Estimated by a model fitted to DFT

Calculations on K at an interstitial site and an interstitial Li atom on neighbouring sites in monoclinic HfO2 with estimated HSE06 (remark: shallow levels aren't counted) yield a transition level above valence band (+2/0) of 5.07 eV.
With estimated HSE06, we obtain for one S atom in place of a host O atom with a single N interstitial as its nearest neighbour in α-quartz GeO2 [P3121] (remark: shallow levels aren't counted) a +2/+1 level, VBM-referenced of 1.56 eV.
Calculations on the Sr_Ga-V_N complex in wurtzite GaN with surrogate HSE06 (remark: shallow levels aren't counted) yield a thermodynamic charge transition level (+2/0) from the valence band of 1.04 eV.
Calculations on C on the O site paired with C on the O site in hexagonal La2O3 with ML-HSE06 (remark: shallow levels aren't counted) yield a +2/0 level relative to the VBM of 3.38 eV.
With ML-predicted HSE06, we obtain for an extra, interstitial copper atom beside tantalum replacing a zinc atom in zinc-blende ZnSe [F-43m] (remark: shallow levels aren't counted) a ε(+2/+1) referenced to the valence band edge of 1.72 eV.
With estimated HSE06, we obtain for interstitial O beside Zn substituting for Y in cubic Y2O3 (remark: shallow levels aren't counted) a 0/-1 level, VBM-referenced of 1.45 eV.
Calculations on a Ti atom occupying a Ga site paired with a Ga vacancy in zinc-blende GaP with ML-estimated HSE06 (remark: shallow levels aren't counted) yield a ε(-2/-3) − E_V of 1.86 eV.
Calculations on a Cr atom at an interstitial site beside substitutional N on the O sublattice in bixbyite In2O3 [Ia-3] with ML-estimated HSE06 (remark: shallow levels aren't counted) yield a ε(+6/+5) − E_V of 0.24 eV.
With estimated HSE06, we obtain for an extra Be atom between lattice sites adjacent to O substituting for C in 3C-SiC (remark: shallow levels aren't counted) a E(+4/+2) − E_VBM of 0.27 eV.
Calculations on a nearest-neighbor pair of interstitial potassium and interstitial hydrogen in diamond with surrogate HSE06 (remark: shallow levels aren't counted) yield a ε(+2/+1) − E_V of 0.53 eV.
With ML-predicted HSE06, we obtain for a Si vacancy next to an extra, interstitial F atom in alpha-quartz SiO2 (remark: shallow levels aren't counted) a E(0/-1) − E_VBM of 2.59 eV.
With ML-estimated HSE06, we obtain for a complex of arsenic on the gallium site and phosphorus on the arsenic site in zinc-blende GaAs (remark: shallow levels aren't counted) a transition level above valence band (+1/0) of 0.54 eV.
With ML-estimated HSE06, we obtain for one Fe atom in an interstitial position paired with one Zn atom in place of a host Ga atom at nearest-neighbour distance in monoclinic Ga2O3 (remark: shallow levels aren't counted) a transition level above valence band (+2/+1) of 0.34 eV.
With ML-HSE06, we obtain for Fe replacing a Hf atom beside C on the O site in HfZrO4 [Pc] (an ordered alloy) (remark: shallow levels aren't counted) a 0/-1 level relative to the VBM of 3.64 eV.
Calculations on a complex of substitutional Ga on the Cu sublattice and a missing Cu atom in cuprite Cu2O with surrogate HSE06 (remark: shallow levels aren't counted) yield a E(+1/0) − E_VBM of 1.51 eV.
With ML-HSE06, we obtain for the Ta-on-Si substitution next to the Zn-on-Si substitution in orthorhombic Si2N2O (remark: shallow levels aren't counted) a (+1/0) level measured from the valence band maximum of 0.5 eV.